Formula  Symmetry  Theory  Efficiency of an ideal solar cell 0.5 μm thick by direct absorption [%]
Ag₅Ba₅Te₃S₂F₅  P4/nmm  ML-r2SCAN shifted to the HSE06 gap  18.0